Estimated by a model fitted to DFT

{"compound": "hexagonal SiC (carborundum)", "space_group": "P63mc", "system": "interstitial calcium (Ca_i) diffusion, 4H, charge state +2", "method": "surrogate r2SCAN", "migration barrier [eV]": 2.33}
{"compound": "cubic ZrN (zirconium(III) nitride)", "space_group": "Fm-3m", "system": "vacancy-assisted diffusion of substitutional gallium on nitrogen sites, rock-salt", "method": "surrogate r2SCAN", "migration barrier [eV]": 3.85}
{"compound": "Y2O3", "space_group": "Ia-3", "system": "Zn migration by the vacancy mechanism, bixbyite, on Y's site, paired with a vacancy of Y, charge -3", "method": "surrogate r2SCAN", "migration barrier [eV]": 2.4}
{"compound": "hexagonal Co (cobalt metal)", "space_group": "P63/mmc", "system": "vacancy-assisted diffusion of substitutional oxygen on cobalt sites, hcp", "method": "ML-estimated r2SCAN", "migration barrier [eV]": 0.79}
{"compound": "monoclinic HfO2 (hafnium(IV) oxide)", "space_group": "P21/c", "system": "interstitial nitrogen (N_i) diffusion, monoclinic, charge state -1", "method": "ML-predicted r2SCAN", "migration barrier [eV]": 1.97}
{"compound": "SiO2", "space_group": "P3221", "system": "Lu migration by the interstitial mechanism, α-quartz, charge +1", "method": "estimated r2SCAN", "migration barrier [eV]": 0.6}
{"compound": "tetragonal TiO2 (titanium(IV) oxide)", "space_group": "I41/amd", "system": "interstitial gallium (Ga_i) diffusion, anatase, charge state +1", "method": "ML-predicted r2SCAN", "migration barrier [eV]": 1.05}
{"compound": "cubic AlAs (aluminium arsenide)", "space_group": "F-43m", "system": "interstitial carbon (C_i) diffusion, zinc-blende, charge state -1", "method": "estimated HSE06", "migration barrier [eV]": 1.07}